# Values estimated by a neural network

Calculations on Sc<sub>4</sub>MgMnGe<sub>2</sub> (space group R-3m, rhombohedral) with ML-r2SCAN yield a minimum unscreened ħω_p over polarizations of 2.10 eV.
With ML-r2SCAN shifted to the HSE06 gap, we obtain for CeNpS<sub>3</sub> (space group Pnma, orthorhombic) a 589 nm absorption coefficient due to k-conserving transitions of 11.1 per μm.
With ML-r2SCAN+U, we obtain for CaSb<sub>2</sub>MnO<sub>6</sub> (space group R3, rhombohedral) an energy of zero-point lattice vibrations of 58.2 meV atom⁻¹.
With ML-r2SCAN, we obtain for CsSeO<sub>3</sub>F (space group P2<sub>1</sub>/c, monoclinic) a clamped-ion polarisability of 8.6 Å³ per formula unit.
Calculations on Yb<sub>4</sub>TaAl<sub>4</sub>Cu<sub>4</sub>O<sub>16</sub> (space group P3m1, trigonal) with ML-r2SCAN yield a total magnetic moment per atom of 0.016 Bohr magnetons per atom.
With ML-r2SCAN, we obtain for TlSr<sub>2</sub>Nb<sub>3</sub>O<sub>10</sub> (space group P4/mmm, tetragonal) a phonon contribution to the Helmholtz free energy (T = 1000 K) of -277 meV atom⁻¹.
Calculations on Ca<sub>3</sub>Sn<sub>2</sub>O<sub>7</sub> (space group I4/mmm, tetragonal) with ML-HSE06 yield a clamped-ion polarisability of 16.7 Å³ per formula unit.
With ML-r2SCAN+U and HSE06, we obtain for Sr<sub>4</sub>Mn<sub>3</sub>O<sub>3</sub>(BO<sub>3</sub>)<sub>3</sub>(CO<sub>3</sub>) (space group P6<sub>3</sub>, hexagonal) a k²_max (thickness-shear mode) of 0.4 %.
Calculations on rock salt-type ZrN(001) with a Fe(110) overlayer with ML-r2SCAN+rVV10 (remark: this method failed a lab check) yield a Young–Dupré contact angle of 85 deg.
Calculations on Ba<sub>3</sub>SI<sub>3</sub>Br<sub>4</sub> (space group Cm, monoclinic) with ML-r2SCAN+U+rVV10 yield a predicted direct band gap of 2.00 eV.
With ML-r2SCAN, we obtain for AgBi2S3F (space group P21/m) an energy separation ΔE to the next valence band of 0.092 eV.
Calculations on Ba<sub>2</sub>VInC (space group P4/mmm, tetragonal) with ML-r2SCAN yield a colour parameter L* of 73.4.